ML estimates for known or invented materials

1. scandium tantalate (ScTaO4) (space group No. 13): ML-HSE06 hybrid DFT εs 20.5
2. Pt (001)/NbN (110) interface: ML-r2SCAN+rVV10 (remark: this method failed a lab check) separation work 4.09 J m⁻²
3. Si-Y-Hf-O-N glass (cation ratio Si:Y:Hf = 35:33:32, N/(N+O) = 0.15): ML-r2SCAN+rVV10 (remark: a learned potential made the glass) material density 5.79 g/cm^3
4. In(101) on CaMoO4(112) (scheelite structure): ML-r2SCAN+rVV10 with HSE06 band edges Schottky barrier Φn 0.54 eV
5. Th3C4As (space group I222): ML-r2SCAN, quasi-harmonic to first order mean linear thermal expansion coefficient at 300 K from r2SCAN 7.1 ppm/K
6. ZnO (space group P63mc), interstitial Cu: an ML model of the study of a defect (r2SCAN, against HSE06's band edges) (remark: further charges may be stable) E_form (mid-gap Fermi level, growth conditions favoring the defect) 1.93 eV
7. monolayer MoSSe (S side down) on Ru(0001): ML-r2SCAN+rVV10 with HSE06 band edges (remark: this method failed a lab check) Schottky barrier Φn 0.64 eV
8. a-B0.8Tb0.2O1.09N0.27/InGaAs2: ML-r2SCAN with hybrid band edges (remark: a learned potential made the glass; this method failed a lab check; 4f levels left out) conduction-band offset ΔEc (insulator relative to the semiconductor) 3.99 eV
9. RbReO2F4 (space group No. 113): ML-r2SCAN+rVV10 electron band mass 31 mₑ
10. a-Ti0.7Zr0.3O2/GaN: ML-r2SCAN with hybrid band edges (remark: a learned potential made the glass; this method failed a lab check) conduction-band offset ΔEc (insulator relative to the semiconductor) 0.72 eV
11. Zr2InN (space group P63/mmc), (11-24) surface: ML-r2SCAN meta-GGA surface energy 1.63 J m⁻²
12. MgS/Al0.75Ga0.25As0.125P0.875 heterostructure (substrate: ZnSe0.25Te0.75(001)): ML-HSE06 with spin–orbit coupling (remark: this method failed a lab check) conduction band offset Ec(second layer) − Ec(first layer) -0.72 eV